a Ni2Ga3 contact to InGaAs2 (110) was studied in ML-r²SCAN with HSE06 band edges (remark: this method failed a lab check), where its n-type barrier height equals -0.05 eV.

Within ML-r²SCAN with HSE06 band edges, a Mg2Au contact to GaN (0001) (remark: this method failed a lab check) is found to have an n-type barrier height of 1.13 eV.